Surrogate-model predictions

At the estimated r2SCAN+rVV10 level, the InTaO4(−111)–Rh(001) interface (remark: this method failed a lab check: a work of adhesion's change between two substrates) shows an ideal work of separation of 1.64 J m⁻².
According to estimated r2SCAN+rVV10, cubic BP(110) covered by hexagonal FeSn(10-10) (remark: this method failed a lab check: work of separation) has an ideal work of separation of 1.98 J m⁻².
At the estimated r2SCAN+rVV10 level, trigonal HfTe2(0001) covered by cubic HfW2(111) shows an ideal work of separation of 1.92 J m⁻².
At the estimated r2SCAN+rVV10 level, B2 YAg(100) covered by hexagonal TaSi2(10-11) shows an ideal work of separation of 3.29 J m⁻².
At the estimated r2SCAN+rVV10 level, cubic SrO(100) covered by monoclinic NbSe3(10-1) (remark: this method failed a lab check: work of separation) shows an ideal work of separation of 0.37 J m⁻².
At the estimated r2SCAN+rVV10 level, hexagonal YGa2(10-11) covered by orthorhombic Ni2Ge(100) shows an ideal work of separation of 2.6 J m⁻².
According to estimated r2SCAN+rVV10, chalcopyrite CaGeN2(110) covered by orthorhombic PbCl2(100) has an ideal work of separation of 0.66 J m⁻².
According to estimated r2SCAN+rVV10, trigonal Sm2O2S(01-11) covered by cubic Ir(100) (remark: this method failed a lab check: work of separation) has an ideal work of separation of 1.91 J m⁻².
At the estimated r2SCAN+rVV10 level, hexagonal Nb5N6(0001) covered by tetragonal FeNi(101) shows an ideal work of separation of 2.27 J m⁻².
According to estimated r2SCAN+rVV10, monoclinic BaBiO3(111) covered by antifluorite Mg2Si(110) has an ideal work of separation of 3.09 J m⁻².
At the estimated r2SCAN+rVV10 level, the KBr(001)–Ba(110) interface (remark: this method failed a lab check: a work of adhesion's change between two substrates) shows an ideal work of separation of 0.24 J m⁻².
At the estimated r2SCAN+rVV10 level, orthorhombic Ba2ZnBi2(110) covered by cubic RuAl(111) (remark: this method failed a lab check: work of separation) shows an ideal work of separation of 2.16 J m⁻².
At the estimated r2SCAN+rVV10 level, trigonal Zr5Te6(11-20) covered by monoclinic NbTe2(20-1) shows an ideal work of separation of 0.88 J m⁻².
At the estimated r2SCAN+rVV10 level, hexagonal Nb2AlC(0001) covered by C15 LuIr2(100) shows an ideal work of separation of 5 J m⁻².
At the estimated r2SCAN+rVV10 level, Pnma Sb2Se3(101) on P-4m2 AlInAs2(001) [zincblende (100)] shows an ideal work of separation of 0.45 J m⁻².
According to estimated r2SCAN+rVV10, rhombohedral RbYS2(10-14) covered by cubic Mg2Ge(110) has an ideal work of separation of 0.8 J m⁻².
According to estimated r2SCAN+rVV10, cubic ScAuSn(100) covered by cubic Ca(100) (remark: this method failed a lab check: work of separation) has an ideal work of separation of 1.84 J m⁻².
According to estimated r2SCAN+rVV10, cubic InAs(111)A covered by fcc Co(111) (remark: this method failed a lab check: work of separation) has an ideal work of separation of 2.28 J m⁻².
At the estimated r2SCAN+rVV10 level, the OsB2(110)–CuPd(110) interface (remark: this method has passed no lab check, and failed one on pairs that react) shows an ideal work of separation of 3.6 J m⁻².
According to estimated r2SCAN+rVV10, I4/mmm HfH2(112) on P63/mmc VP(10-10) has an ideal work of separation of 2.43 J m⁻².
According to estimated r2SCAN+rVV10, cubic BaO(100) covered by stannite Cu2CdSnTe4(001) has an ideal work of separation of 0.4 J m⁻².
At the estimated r2SCAN+rVV10 level, hexagonal Hf5Si3(10-10) covered by cubic ScSe(100) shows an ideal work of separation of 1.94 J m⁻².
At the estimated r2SCAN+rVV10 level, Pm-3m BaSnO3(110) on Fddd Ag2SeO4(011) shows an ideal work of separation of 1.46 J m⁻².
According to estimated r2SCAN+rVV10, Pmmn Cu3Sn(001) on I4/mmm MoSi2(101) has an ideal work of separation of 2.59 J m⁻².
According to estimated r2SCAN+rVV10, cubic RbF(100) covered by rhombohedral RbLuO2(0001) has an ideal work of separation of 0.17 J m⁻².
According to estimated r2SCAN+rVV10, rutile IrO2(110) covered by hexagonal NbN(10-10) has an ideal work of separation of 1.53 J m⁻².
According to estimated r2SCAN+rVV10, R-3c RhF3(10-14) on Fd-3m C(110) has an ideal work of separation of 2.81 J m⁻².
According to estimated r2SCAN+rVV10, hexagonal WN(10-10) covered by rock-salt TbAs(100) has an ideal work of separation of 1.31 J m⁻².
According to estimated r2SCAN+rVV10, the B-terminated ReB2(0001)–Zr(0001) interface (remark: this method has passed no lab check, and failed one on pairs that react) has an ideal work of separation of 4.89 J m⁻².
According to estimated r2SCAN+rVV10, P6/mmm YSi2(10-10) on P63mc CdBr2(0001) [4H polytype] (remark: this method failed a lab check: work of separation) has an ideal work of separation of 0.25 J m⁻².
At the estimated r2SCAN+rVV10 level, hexagonal Co(10-11) covered by trigonal Sb2Te(0001) shows an ideal work of separation of 1.75 J m⁻².
According to estimated r2SCAN+rVV10, Pnma CaTiO3(001) on Pnma LaFeO3(100) has an ideal work of separation of 2.76 J m⁻².